Estimated by a model fitted to DFT

Within estimated HSE06, a Cd_Hf substitution next to titanium replacing a hafnium atom in monoclinic HfO2 (P21/c) is found to have a binding energy for Cd_Hf(-2) + Ti_Hf(-1) → Cd_Hf–Ti_Hf(-3) of -0.28 eV.
Within ML-HSE06, Ga on B's site next to Mg on B's site in cubic BN is found to have a fixed-charge binding energy (q = -1) of -0.28 eV.
Fe on B's site next to Fe on B's site in cubic BAs (F-43m) was studied in ML-estimated HSE06, where its association energy for Fe_B(+1) + Fe_B(+1) → Fe_B–Fe_B(+2) equals -0.1 eV.
Within ML-predicted HSE06, a single K interstitial and the Ga_Al substitutional defect side by side in α-Al2O3 is found to have an equilibrium binding energy at the conduction band's bottom of 0.98 eV.
Within estimated HSE06, interstitial Cu and P occupying one Si site side by side in orthorhombic Si2N2O is found to have a pair binding energy at total charge -2 of 1.51 eV.
Si occupying one Ge site paired with Sn on the Ge sublattice at nearest-neighbour distance in germanium was studied in surrogate HSE06, where its binding energy when E_F lies at mid-gap equals 0.01 eV.
F on the O sublattice adjacent to the Cl interstitial in bixbyite Sc2O3 was studied in ML-predicted HSE06, where its binding energy associated with F_O(+1) + Cl_i(0) → F_O–Cl_i(+1) equals 0.32 eV.
Within ML-predicted HSE06, a complex of a Sc_Si substitution and silicon in place of one nitrogen atom in beta-Si3N4 (P63/m) is found to have a neutral binding energy of 3.65 eV.
P substituting for Si next to substitutional F on the Ge site in SiGe, ordered as zinc blende (the real alloy is random) was studied in surrogate HSE06, where its binding energy in the neutral charge state equals 1.7 eV.
C in place of one P atom next to an extra, interstitial P atom in zinc-blende InP was studied in surrogate HSE06, where its defect-pair binding energy for C_P(-1) + P_i(+3) → C_P–P_i(+2) equals 2.02 eV.
Within ML-HSE06, one Ni atom in place of a host Si atom immediately neighbouring P at a site normally held by Si in 4H-SiC (P63mc) is found to have a binding energy of the pair in charge state 0 of 0.5 eV.
A Cl atom occupying an O site next to a Ga_Ti substitution in tetragonal SrTiO3 was studied in surrogate HSE06, where its binding energy (positive if they attract) (Fermi level at mid-gap) equals 0.3 eV.